1. zinc scandium sulfide Zn$_3$Sc$_2$S$_6$ (R3), (01$\bar{1}$2) facet: ML-r²SCAN surface energy 0.56 J/m²